a-Se-As-Lu (23 at.% As and 8 at.% Lu, balance Se) by ML-r²SCAN+rVV10 (remark: a learned potential made the glass) → gravimetric density 4.72 g/cm³
ThMg7SnTe9S in P21/c, neutral tin vacancy defect (Vac_Sn), at the Sn-rich extreme by ML-DFT-r2SCAN → defect formation energy 0.48 eV
indium phosphide (InP) in F-43m, (1 0 0) face, from the bulk band edges by ML-DFT-HSE06 → ionization potential 5.13 eV
amorphous zirconium germanium aluminum zinc oxide (Ge/(Zr+Ge+Al+Zn) = 0.36, Al/(Zr+Ge+Al+Zn) = 0.09, Zn/(Zr+Ge+Al+Zn) = 0.08) by ML-r²SCAN with HSE06's shift (remark: a learned potential made the glass; this method failed a lab check) → predicted E_Tauc 5.12 eV